Machine-learning estimates, not calculations

Compound  Method  Remark  Work of separation [J/m²]
Ta₂C (101̄0) with a TaC (100) overlayer  estimated r2SCAN+rVV10  -  4.86
R-3m Bi(01-12) on P63/mcm Nb5N6(10-10)  estimated r2SCAN+rVV10  -  1.99
LuRh₂ (111) with a Cu (100) overlayer  estimated r2SCAN+rVV10  -  3.66
CdAs₂O₆ (101̄0) with a Nb₂Se₃ (101̄) overlayer  estimated r2SCAN+rVV10  this method failed a lab check: work of separation  0.72
MgTe (101̄0) with an IrGe (001) overlayer  estimated r2SCAN+rVV10  this method failed a lab check: work of separation  0.94
BaSrTi₂O₆ (100) [perovskite (110)] with an InI (111) overlayer  estimated r2SCAN+rVV10  -  0.62
P63/mmc Hf(0001) on Pm-3m LaSn3(110)  estimated r2SCAN+rVV10  -  2.69
ZnAl₂Te₄ (100) with a LaS (100) overlayer  estimated r2SCAN+rVV10  this method failed a lab check: work of separation  0.76